All values below are estimates from a machine-learned model of what the named method would give, not calculations or measurements. Some random noise has been added.

For the dopant segregation energy for a single Al atom replacing Si in the interfacial region of CoSi₂ (fluorite type)/Si(110) (remark: an idealized interface), the estimated r2SCAN value is about -1.06 eV.
Note on a single Nb interstitial at the plane of contact between Hf₅Ge₃ and Si(110) (remark: an idealized interface): dopant segregation energy with estimated r2SCAN is -3.3 eV.
Checked the estimated r2SCAN solute segregation energy (energy with the dopant at its preferred interface site less that with it in the semiconductor) for interstitial F at the junction of Cr₃Ga (relaxed from COD 1524415) and Si(100) (remark: an idealized interface) and got -1.4 eV.
Question: For a single Mg atom replacing Si at the Si(111) face beneath a layer of Ni₃Sb (remark: an idealized interface), what is the segregation energy per atom (most stable interface position minus a position inside the semiconductor) in estimated r2SCAN? Answer: about -2.9 eV.
For a system consisting of an interstitial O atom at the interface that Si(100) forms with Yb (remark: an idealized interface), the estimated r2SCAN segregation energy per dopant atom is -1.29 eV.
Result for an extra Mo atom between lattice sites at the interface of Si(100) with an overlayer of Zr₃In (remark: an idealized interface), estimated r2SCAN level, bulk-to-interface transfer energy (dopant energy at the best interface site minus that in the semiconductor): -2.7 eV.
Evaluating the interface segregation energy (referenced to the dopant inside the semiconductor, negative if the best interface site attracts it) for the Zn_i defect in the interfacial region of Ta₀.₇La₀.₃O₂.₂/Si(100) (remark: an idealized interface; a learned potential made the glass) with estimated r2SCAN gives -1.56 eV.
Density functional theory with estimated r2SCAN puts the dopant segregation energy (best interface site relative to the semiconductor interior, negative if the interface is preferred) for Hf at an interstitial site at the interface of Pt₃Ga on Si(100) (remark: an idealized interface) at -3.4 eV.
According to estimated r2SCAN, the energy of segregation (dopant at the optimal interface site minus dopant in the semiconductor) for the Zn_i defect at the interface of Zn on Ge(100) (remark: an idealized interface) equals -1.8 eV.
The estimated r2SCAN value of the bulk-to-interface transfer energy (dopant energy at the best interface site minus that in the semiconductor) for interstitial Zr at the interface of TiNi₂Ga on Si(100) (remark: an idealized interface) is about -1.8 eV.
The entry for interstitial W placed at the Mo-on-Si(111) interface (remark: an idealized interface) records the estimated r2SCAN energy of segregation (dopant at the optimal interface site minus dopant in the semiconductor) as -2.2 eV.
Method: estimated r2SCAN; property: bulk-to-interface transfer energy (dopant energy at the best interface site minus that in the semiconductor); structure: an extra H atom between lattice sites at the Si(110) face beneath a layer of Lu (hcp) (remark: an idealized interface); value: -1.5 eV.
